Within ML-HSE06 with spin–orbit coupling, the Cd0.3125Zn0.6875Se/Zn0.8125Cd0.0625Mg0.125Se heterojunction grown on Si0.34375Ge0.65625(001) (remark: this method failed a lab check) is found to have an electron barrier from the first layer into the second layer of 0.3 eV. Within ML-DFT (r2SCAN), an isolated Ag solute atom in face-centered cubic Rh is found to have an E_sol relative to the pure solute element of 1.1 eV. trigonal CaI2(0001)/4H SiC(0001)B, lattice match 3 was studied in ML-r²SCAN+rVV10 (remark: this method failed a lab check), where its W_sep equals 0.3 J m-2. crystalline V3AgN4 on amorphous HfO2 with 2 O/nm² between them was studied in ML-DFT (r2SCAN) (remark: a learned potential made the glass; this method failed a lab check), where its WF_eff equals 4.7 eV. Within ML-r²SCAN+U, WLi4O5 (P-1) is found to have a modulus of rigidity of 60 GPa. Within ML-DFT (r2SCAN), In4GeSb2Te (I-42m) is found to have a hole eff. mass of 0.4 mₑ. fluorine in rhodium at 450 K was studied in ML-DFT (r2SCAN), where its free energy of solute segregation to grain boundaries equals -1.4 eV. Within ML-DFT (r2SCAN), the (001) Sn2PdSb3 surface (Cc) is found to have a specific surface energy of 0.5 J m-2. Within ML-DFT (r2SCAN), Ru and Ti on each other's sites in Ru2TiSb (I4/mmm) (charge: 0) is found to have an E_f (close antisite pair) of 1.8 eV. Within ML-r²SCAN+U, Al2YBa3O8 (P1) (remark: without LO-TO splitting) is found to have a maximum zone-center phonon frequency (no LO-TO splitting) of 834 cm-1. Within ML-DFT (r2SCAN), Nb31CaN32 (Pm-3m) is found to have a formation energy of -1.1 eV per atom. Within ML-r²SCAN+U, TiPtSF6 (C2221) is found to have an average electron effective mass of 4 mₑ. Within ML-r²SCAN+rVV10, Cs2Mg3SnP4 (Cm) (remark: without LO-TO splitting) is found to have a maximum zone-center phonon frequency (no LO-TO splitting) of 365 cm-1. Within ML-r²SCAN+rVV10, non-crystalline In0.51Ga0.36W0.13O1.695 (remark: a learned potential made the glass) is found to have a formation energy per atom of -1.9 eV per atom. Within ML-hybrid DFT (HSE06), Hg2Sn5In10Cd3O30 (R3) is found to have a predicted band gap of 2.1 eV. orthorhombic perovskite-type YAlO3(010) with a NiAl(110) overlayer was studied in ML-r²SCAN+rVV10 (remark: this method failed a lab check), where its W_sep equals 2.1 J m-2. Within ML-DFT (r2SCAN), LaPd3 (P2/m) (remark: without LO-TO splitting) is found to have a maximum zone-center phonon frequency (no LO-TO splitting) of 177 cm-1. Within ML-DFT (r2SCAN), Rh4LaBa3 (Cmcm) is found to have a modulus of rigidity of 15 GPa. Within ML-DFT (PBEsol), the (100) surface of LiPu4Te8 (F-43m) is found to have a specific surface energy of 0.3 J m-2. CeCd3S2Cl6 (C2/m) was studied in ML-r²SCAN+rVV10, where its average electron effective mass equals 48 mₑ. BeTl2GeTe4 (I-42m) (for T = 300 K) was studied in ML-r²SCAN+rVV10, where its lattice thermal conductivity κ_pure of isotopically pure material equals 0.5 W/m·K. non-crystalline Al0.5Ca0.34Ba0.16O1.25 was studied in ML-r²SCAN+rVV10 (remark: a learned potential made the glass), where its material density equals 3.5 g cm⁻³. Within ML-r²SCANh, MoB2O6 (P2) is found to have an optical dielectric constant of 3.3. PdLaF5 (P-1) was studied in ML-r²SCAN and HSE06, where its static εr equals 8. Within ML-DFT (r2SCAN), the interface between Sb and AlP(001) is found to have an interfacial energy γ of 0.8 J m-2. the (131) TiSi2 surface (Cmmm) was studied in ML-DFT (PBEsol), where its specific surface energy equals 1.8 J m-2. Within ML-r²SCAN+rVV10, Ba5Ge15Te16Se4 (P63/mcm) is found to have a hole eff. mass of 0.5 mₑ. Within ML-DFT (r2SCAN), a neutral Cu vacancy in CsCu3Se2 (C2/m) (Cu-rich) is found to have a ΔEf of -0.4 eV. the KSb0.5Ta0.5O3/Pb0.5Sr0.5TiO3 heterojunction grown on Ba0.5Pb0.5Hf0.25Sn0.75O3(001) was studied in an ML model of a dielectric-dependent hybrid with spin–orbit coupling (remark: this method failed a lab check), where its electron barrier from the first layer into the second layer equals -0.8 eV. Mo3Ta on a HfO2 substrate was studied in ML-DFT (r2SCAN) (remark: a learned potential made the glass), where its unrelaxed Wad equals 2.9 J m-2. TaBaKS4 (P21/m) was studied in ML-r²SCAN+rVV10, where its bulk elastic modulus equals 23 GPa. the (130) AgTi4S2 surface (Cmcm) was studied in ML-RPBE, where its ΔE_H (RPBE) equals -0.9 eV.